# Values estimated by a neural network for real and hypothetical materials (not simulated directly)

[ML-r²SCAN+U] Ba3Ce3Fe2CuO13 (P-1): heat of formation = -2.86 eV/atom
[ML-r²SCAN+rVV10] film of orthorhombic ZnSiN2 (100) on orthorhombic CaAg (001) (remark: this method failed a lab check): work of separation (WoS) = 2.03 J m⁻²
[ML-r²SCAN] amorphous Co64Ta36 oxide (remark: a learned potential made the glass): static k value = 15.8
[an ML model of the study of adsorption in HSE06+D4 (starting from r²SCAN's structures)] hexagonal hafnium gallium carbide (Hf2Ga3C4) (#194), (0001) surface plane: energy of adsorption of chlorine from D4-corrected HSE06 = -1.59 eV
[ML-r²SCAN] HfSi2/GaN (000-1) metal-semiconductor junction: specific interface energy γ_i = 0.18 J m⁻²
[ML-r²SCAN+rVV10] glassy Hf0.71La0.25Si0.04O0.86N0.68 (remark: a learned potential made the glass): dens. = 8.64 g/cm³
[ML-r²SCAN] amorphous Al2O3 covered by MoSi (remark: a learned potential made the glass; this method failed a lab check): Φ_m,eff = 4.20 eV
[ML-r²SCAN with HSE06 band edges] tetragonal beryllium aluminum oxide (BeAl2O4) (#83), beryllium-site vacancy (VBe) (remark: further charges may be stable): transition level ε(0/-) measured from the VBM = 1.75 eV